Learned estimates of DFT results for real and hypothetical materials.

ML-DFT (r2SCAN) run on EuHCl (Cmc21) finished: modulus of elasticity in shear = 23.8 GPa
ML-DFT (r2SCAN) run on monoclinic Al7Ti3(2 0 -1) surface (C2/m, No. 12) finished: surface energy γ = 1.49 J m-2
ML-r²SCAN+D3 run on S84As6Sb5Si5 glass (remark: a learned potential made the glass) finished: formation energy per atom (ΔEf) = -0.07 eV/atom
ML-DFT (r2SCAN) run on monoclinic Zn4YO10B3 (Cm, No. 8) finished: static dielectric constant κ = 10.0
ML-hybrid DFT (HSE06) run on monoclinic Zn3Co2Zr2 (C2/m, No. 12) finished: predicted bandgap = 0.00 eV
an ML model of the study of adsorption in HSE06 (starting from r²SCAN's structures) run on trigonal TaInN(01-11) surface (P3m1, No. 156) finished: H adsorption energy (HSE06) = -0.52 eV
ML-DFT (r2SCAN) run on amorphous SiO2–HfO2 dielectric stack whose gadolinium oxide interlayer contains 10.9×10¹⁴ cations per square centimetre (remark: a learned potential made the glass; this method failed a lab check; the HfO2 is largely crystalline) finished: ΔVth = -0.446 V
ML-r²SCAN with HSE06's shift run on amorphous Mo61Si32Bi7 oxide (remark: a learned potential made the glass; this method failed a lab check) finished: predicted optical band gap (Tauc) = 4.08 eV